1. MnPS4 (C2/m), neutral S vacancy, S-rich: ML-r²SCAN+rVV10 defect formation energy 0.92 eV
2. Ti8Zn2C3N3 (P-3m1), neutral missing nitrogen atom, N-rich: ML-DFT (r2SCAN) defect formation energy 4.06 eV
3. BaNi2Bi4 (I4/mmm), neutral Ba vacancy, Ba-rich: ML-DFT (r2SCAN) defect formation energy 2.80 eV
4. BiAsS (P4/nmm), neutral missing bismuth atom, Bi-rich: ML-DFT (r2SCAN) defect formation energy 1.12 eV
5. VN2 (Pa-3), neutral V vacancy, V-rich: ML-DFT (r2SCAN) defect formation energy 4.98 eV
6. AuPI (C2/c), neutral missing iodine atom, I-rich: ML-r²SCAN+rVV10 defect formation energy 1.60 eV
7. PuPd2Sn2 (P21/m), neutral missing plutonium atom, Pu-rich: ML-DFT (r2SCAN) defect formation energy 2.84 eV
8. strontium metasilicate (P63/mmc), neutral missing strontium atom, Sr-rich: ML-DFT (r2SCAN) defect formation energy 9.74 eV
9. Ni4Be3Bi (P4/nmm), neutral missing beryllium atom, Be-rich: ML-DFT (r2SCAN) defect formation energy 1.57 eV
10. Sr2SnN (Cmcm), neutral missing nitrogen atom, N-rich: ML-DFT (r2SCAN) defect formation energy 0.78 eV
11. aluminum orthophosphate (P2), neutral missing aluminum atom, Al-rich: ML-DFT (r2SCAN) defect formation energy 14.14 eV
12. HfZr3N3 (Pm-3m), neutral missing nitrogen atom, N-rich: ML-DFT (r2SCAN) defect formation energy 3.41 eV
13. Y2PdAl (Pmma), neutral Al vacancy, Al-rich: ML-DFT (r2SCAN) defect formation energy 1.61 eV
14. Sc2TaAg (P4/mmm), neutral missing silver atom, Ag-rich: ML-DFT (r2SCAN) defect formation energy 1.41 eV
15. BSb3N (P321), neutral missing nitrogen atom, N-rich: ML-DFT (r2SCAN) defect formation energy 6.29 eV
16. Pb2Pa2O7 (Fd-3m), neutral missing lead atom, Pb-rich: ML-DFT (r2SCAN) defect formation energy 3.48 eV
17. NdNiSi (Pnma), neutral missing nickel atom, Ni-rich: ML-DFT (r2SCAN) defect formation energy 1.31 eV
18. Ba2CuWO6 (Fm-3m), neutral Ba vacancy, Ba-rich: ML-r²SCAN+U defect formation energy 9.09 eV
19. Cr2ReC (R-3m), neutral missing carbon atom, C-rich: ML-DFT (r2SCAN) defect formation energy 1.26 eV
20. Ca4Ag3Zn (Pmm2), neutral missing zinc atom, Zn-rich: ML-DFT (r2SCAN) defect formation energy 0.65 eV
21. BaSrHf2S6 (Amm2), neutral S vacancy, S-rich: ML-DFT (r2SCAN) defect formation energy 3.30 eV
22. YFe2Ge2 (I4/mmm), neutral missing germanium atom, Ge-rich: ML-DFT (r2SCAN) defect formation energy 2.57 eV
23. LaMg10Zn3 (I-43m), neutral missing magnesium atom, Mg-rich: ML-DFT (r2SCAN) defect formation energy 0.66 eV
24. YAl2CuIr12Pt7 (P1), neutral missing aluminum atom, Al-rich: ML-DFT (r2SCAN) defect formation energy 3.54 eV
25. Sr3SnOSe4 (Pa-3), neutral missing selenium atom, Se-rich: ML-DFT (r2SCAN) defect formation energy 1.82 eV
26. BaV4C4 (Cmcm), neutral missing barium atom, Ba-rich: ML-DFT (r2SCAN) defect formation energy 1.71 eV
27. Th2Rh3Se15 (P21/c), neutral Se vacancy, Se-rich: ML-r²SCAN+D4 defect formation energy 0.74 eV
28. Rh2Ga5 (C2/c), neutral missing rhodium atom, Rh-rich: ML-DFT (r2SCAN) defect formation energy 2.03 eV
29. Na2NiCr3O8 (P4332), neutral missing oxygen atom, O-rich: ML-DFT (r2SCAN) defect formation energy 3.29 eV
30. LaPdIn2 (Cmcm), neutral missing palladium atom, Pd-rich: ML-DFT (r2SCAN) defect formation energy 1.81 eV
31. monostrontium ruthenate (R-3c), neutral missing oxygen atom, O-rich: ML-DFT (PBEsol) defect formation energy 3.61 eV
32. Sr3MoO6 (R-3), neutral O vacancy, O-rich: ML-DFT (r2SCAN) defect formation energy 5.12 eV